# Surrogate-model predictions for materials that may not exist (not first-principles results)

- Au4FI3 in Cmm2: ML-r2SCAN+rVV10 c-axis electron effective mass 0.69 m0
- Y₂Pt₄BiSi₃ in P4̄m2: ML-r2SCAN real permittivity ε′ at 633 nm -0.9
- YNiCu6 in P4/mmm: ML-r2SCAN mean atomic volume 13.5 Å³/atom
- Rh₃CuSnSe₂ in R3̄m: ML-r2SCAN max. phonon frequency 273 cm-1